crystal	theory	result
In0.625Ga0.375As0.875P0.125/GaSb0.75As0.25 interface (substrate: GaSb(001))	ML-HSE06 + SOC	predicted band gap of In0.625Ga0.375As0.875P0.125 0.288 eV
Ga0.5625Al0.4375Sb/In0.125Al0.875As0.125Sb0.875 interface (substrate: In0.3125Al0.6875Sb(001))	ML-HSE06 + SOC	predicted band gap of Al0.4375Ga0.5625Sb 0.79 eV
In0.1875Ga0.8125P0.5Sb0.5/Ge0.5Si0.5 interface (substrate: Si0.75Ge0.25(001))	ML-HSE06 + SOC	predicted band gap of In0.1875Ga0.8125P0.5Sb0.5 0.70 eV
GaAs0.125P0.5625Sb0.3125/Al0.75In0.25As interface (substrate: GaAs(001))	ML-HSE06 + SOC	predicted band gap of GaAs0.125P0.5625Sb0.3125 1.46 eV
In0.3125Al0.125Ga0.5625P0.6875Sb0.3125/AlAs0.75Sb0.25 on GaP(001)	ML-HSE06 + SOC	predicted band gap of In0.3125Al0.125Ga0.5625P0.6875Sb0.3125 0.93 eV
GaAs/GaSb interface (substrate: GaAs(001))	ML-HSE06 + SOC	predicted band gap of GaAs 1.27 eV
In0.4375Ga0.5625As0.5Sb0.5/Al0.9375In0.0625As interface (substrate: InAs(001))	ML-HSE06 + SOC	predicted band gap of In0.4375Ga0.5625As0.5Sb0.5 0.310 eV
InP0.75As0.25/Al0.75In0.25As interface (substrate: In0.5Al0.5As(001))	ML-HSE06 + SOC	predicted band gap of InAs0.25P0.75 1.09 eV
AlP/Hg0.625Cd0.375S on GaAs(001)	ML-HSE06 + SOC	predicted band gap of AlP 1.91 eV
Ga0.75In0.25As/AlSb0.375As0.625 interface (substrate: AlAs0.8125Sb0.1875(001))	ML-HSE06 + SOC	predicted band gap of In0.25Ga0.75As 0.86 eV
ZnTe/Al0.625Ga0.375As0.3125Sb0.6875 on GaSb(001)	ML-HSE06 + SOC	predicted band gap of ZnTe 1.90 eV
InP/In0.0625Al0.5625Ga0.375Sb interface (substrate: InP(001))	ML-HSE06 + SOC	predicted band gap of InP 1.36 eV
AlSb0.5As0.5/HgSe interface (substrate: GaAs(001))	ML-HSE06 + SOC	predicted band gap of AlAs0.5Sb0.5 1.20 eV
In0.8125Al0.1875As/Al0.25Ga0.75As0.25Sb0.75 on GaAs(001)	ML-HSE06 + SOC	predicted band gap of In0.8125Al0.1875As 0.78 eV
GaAs/Si0.3125Ge0.6875 on Hg0.6875Cd0.3125Se(001)	ML-HSE06 + SOC	predicted band gap of GaAs 0.279 eV
In0.8125Al0.125Ga0.0625As/Al0.125In0.875P interface (substrate: InP(001))	ML-HSE06 + SOC	predicted band gap of In0.8125Al0.125Ga0.0625As 0.62 eV
AlSb0.875As0.125/MgSe interface (substrate: InP(001))	ML-HSE06 + SOC	predicted band gap of AlAs0.125Sb0.875 1.27 eV
Sn0.03125Ge0.96875/GaAs0.5625P0.4375 on Si(001)	ML-HSE06 + SOC	predicted band gap of Sn0.03125Ge0.96875 0.459 eV
In0.5625Ga0.4375As0.0625Sb0.9375/Hg0.625Cd0.1875Mg0.1875S0.875Se0.125 interface (substrate: InP(001))	ML-HSE06 + SOC	predicted band gap of In0.5625Ga0.4375As0.0625Sb0.9375 0.243 eV
Ga0.8125In0.1875As/In0.25Ga0.75As0.25Sb0.75 interface (substrate: GaP(001))	ML-HSE06 + SOC	predicted band gap of In0.1875Ga0.8125As 1.08 eV
Al0.875In0.125N/Ga0.8125In0.1875N interface (substrate: Al0.375Ga0.625N(0001))	ML-HSE06 + SOC	predicted band gap of In0.125Al0.875N 4.32 eV
Ga0.6875In0.3125N/Ga0.5625Al0.4375N interface (substrate: GaN(0001))	ML-HSE06 + SOC	predicted band gap of In0.3125Ga0.6875N 1.98 eV
GaP0.375As0.625/Al0.125Ga0.875As0.8125Sb0.1875 interface (substrate: In0.25Al0.75As(001))	ML-HSE06 + SOC	predicted band gap of GaAs0.625P0.375 1.23 eV
InSb0.0625As0.9375/In0.25Al0.75As0.375Sb0.625 interface (substrate: InAs(001))	ML-HSE06 + SOC	predicted band gap of InAs0.9375Sb0.0625 0.205 eV
In0.125Al0.5Ga0.375Sb/Zn0.5Cd0.5Se0.6875Te0.3125 on InAs(001)	ML-HSE06 + SOC	predicted band gap of In0.125Al0.5Ga0.375Sb 1.14 eV
In0.0625Al0.9375As0.0625P0.9375/Al0.75In0.25P interface (substrate: GaAs(001))	ML-HSE06 + SOC	predicted band gap of In0.0625Al0.9375As0.0625P0.9375 1.90 eV
In0.375Ga0.625As0.875Sb0.125/Mg0.5625Hg0.4375Se interface (substrate: InP(001))	ML-HSE06 + SOC	predicted band gap of In0.375Ga0.625As0.875Sb0.125 0.491 eV
AlAs/Ga0.375Al0.625As interface (substrate: Si(001))	ML-HSE06 + SOC	predicted band gap of AlAs 1.48 eV
Ga0.5625In0.4375As/GaP interface (substrate: GaAs(001))	ML-HSE06 + SOC	predicted band gap of In0.4375Ga0.5625As 0.80 eV
In0.125Al0.75Ga0.125N/GaN interface (substrate: ZnO(0001))	ML-HSE06 + SOC	predicted band gap of In0.125Al0.75Ga0.125N 3.90 eV
Ga0.875In0.125As/Al0.5625Ga0.4375As0.9375Sb0.0625 interface (substrate: GaAs0.875P0.125(001))	ML-HSE06 + SOC	predicted band gap of In0.125Ga0.875As 1.11 eV
ZnTe0.6875Se0.3125/MgSe interface (substrate: InP(001))	ML-HSE06 + SOC	predicted band gap of ZnSe0.3125Te0.6875 1.85 eV